Machine-learned estimates follow: all values approximate what the named method would give, and none is a calculation or measurement. Some random noise has been added.

The ML-predicted r²SCAN relaxed interfacial work of separation for the Mo(110)/Y2Si2O7(110) stack with N impurities at 8.8e14 cm⁻² between the layers (remark: not checked against measurements) is 0.4 J m⁻².
For the interface segregation energy (referenced to the dopant inside the semiconductor, negative if the best interface site attracts it) of a single P atom replacing Si at the buried interface of Er-covered SiGe(001) (remark: an idealized interface), ML-predicted r²SCAN yields about -2.65 eV.
For Cd on B's site next to Si on As's site in cubic BAs (F-43m), the binding energy E_b (neutral defects, > 0 is attractive) expected from ML-predicted HSE is 0.55 eV.
At the ML-predicted HSE level, the cumulative binding energy for a complex of one vacancy and two S and two Te on adjoining lattice sites in silicon (remark: all defects neutral) is 11.21 eV.
Next is the defect in diamond cubic Si (Fd-3m) made by adding interstitial vanadium to a monovacancy with four Sb substituted in its first shell, where ML-predicted HSE puts the interstitial detachment energy (cost of moving the added interstitial far from the cluster, all species neutral) at 1.11 eV.
Q: What is the ML-predicted HSE binding energy (positive if they attract) (between neutral defects) for the W–Au complex (W_In–Au_In) in cubic indium(III) oxide? A: 0.64 eV.
With the ML-predicted r²SCAN functional, the segregation energy per dopant atom for the TaNi2/Ge(111) heterointerface hosting the Pd interstitial (remark: an idealized interface) works out to -1.7 eV.
ML-predicted HSE predicts the E_b (positive = bound) for neutral pair from neutral constituents for the Sr_Si–Co_Si center in diamond cubic Si (Fd-3m, #227) to be about 2.2 eV.
The complex binding energy (neutral defects, > 0 is attractive) that ML-predicted HSE assigns to a Cl substitutional on O adjacent to a Na substitutional on Cu (ClO–NaCu) in cuprite dicopper oxide is about 1.1 eV.
Within ML-predicted HSE, the complex binding energy for neutral pair from neutral constituents (energy cost of separating the pair) for a defect pair of Si substituting for Sn and Co in an interstitial position (Si_Sn–Co_i) in cassiterite (SnO2) comes to 1.51 eV.
Result for Mg substituting for Si placed at the HfN-on-Si(001) interface (remark: an idealized interface), ML-predicted r²SCAN level, bulk-to-interface transfer energy (dopant energy at the best interface site minus that in the semiconductor): -2.92 eV.
Question: For CuPd(110) deposited over Ti at a coverage of 3/4 ML on bixbyite-type In2O3(110) (remark: not checked against measurements), what is the work of separation (relaxed separated slabs minus the joined interface, per unit area, with the impurity on its preferred side) in ML-predicted r²SCAN? Answer: 3.15 J m⁻².
The ML-predicted r2SCAN+rVV10 relaxed film-substrate work of separation for Ag(001) on VC(001) with S at a coverage of 1/2 ML trapped beneath the film (remark: this method has passed no lab check, and failed one on pairs that react) is 0.7 J m⁻².
[ML-predicted r²SCAN] The interfacial dopant segregation energy for the S_Si substitutional defect at an interface site in the alpha-FeSi2/SiGe(001) stack (remark: an idealized interface) is -1.7 eV.
ML-predicted HSE | a Bi–Pt defect pair (Bi_Ge–Pt_i) in germanium (Ge) | binding energy E_b (neutral pair from neutral constituents, energy released on pairing) | about 0.0 eV
In ML-predicted r²SCAN, the relaxed work of separation (cost per unit area of detaching the film, with the impurity on the more favourable face) associated with a film of Ni(001) on rock salt-type TaN(001) with Cl at an areal density of 6.2 nm^-2 at the interface (remark: not checked against measurements) is about 0.7 J m⁻².
Density functional theory with ML-predicted HSE puts the binding energy (positive means attraction) for neutral defects for interstitial Co next to interstitial Zr in diamond-cubic Ge (Fd-3m) at 1.61 eV.
At the ML-predicted r2SCAN+rVV10 level, the work of separation (relaxed, with the impurity staying on whichever surface gives the lower energy) for RuO2(110) coated with Cu(111), with an amount of Cl equivalent to 0.60 ML at the boundary (remark: this method has passed no lab check, and failed one on pairs that react) is about 0.64 J m⁻².
